Au<sub>2</sub>La<sub>3</sub>Sn<sub>2</sub> [Immm]; ML-r²SCAN; plasma frequency ω<sub>p</sub>: 2.33 eV
YFeGa4 [P21/m]; ML-r²SCAN; plasma frequency ω<sub>p</sub>: 2.38 eV